Task: estimate the ML-r2SCAN result for amorphous Zr43Si36Hf21 oxide (remark: a learned potential made the glass).
Answer: DC dielectric constant 13.3

Q: What does ML-r2SCAN give for amorphous Ta43Al29Si19Ir9 oxide (remark: a learned potential made the glass)?
A: The DC dielectric constant is 10.4.

Task: estimate the ML-r2SCAN result for amorphous Zn55Te30Se15 oxide (remark: a learned potential made the glass).
Answer: DC dielectric constant 14.0

Q: What does ML-r2SCAN give for a-Ti0.82Hf0.18O2 (remark: a learned potential made the glass)?
A: The DC dielectric constant is 28.9.

Task: estimate the ML-r2SCAN result for a-Si–B–N–H (63 at.% Si, 11 at.% B, 13 at.% N and 13 at.% H, 2.537 g/cc) (remark: a learned potential made the glass).
Answer: DC dielectric constant 16.9

Q: What does ML-r2SCAN give for a-Hf0.79Mg0.21O1.79 (remark: a learned potential made the glass)?
A: The DC dielectric constant is 18.0.

Task: estimate the ML-r2SCAN result for a-B21Se15Te25Ti39 (remark: a learned potential made the glass).
Answer: DC dielectric constant 18.3

Q: What does ML-r2SCAN give for a-Se84Te16 (remark: a learned potential made the glass)?
A: The DC dielectric constant is 12.4.

Task: estimate the ML-r2SCAN result for a-P0.43Ga0.34Al0.23O1.93 (remark: a learned potential made the glass).
Answer: DC dielectric constant 6.11

Task: estimate the ML-r2SCAN result for a-Sn0.44In0.24Zn0.2W0.12O1.8 (remark: a learned potential made the glass).
Answer: DC dielectric constant 15.5

Task: estimate the ML-r2SCAN result for a-Ti0.8Al0.2O1.9 (remark: a learned potential made the glass).
Answer: DC dielectric constant 25.5

Q: What does ML-r2SCAN give for a-Si0.86Ca0.1P0.04O1.92 (remark: a learned potential made the glass)?
A: The DC dielectric constant is 4.69.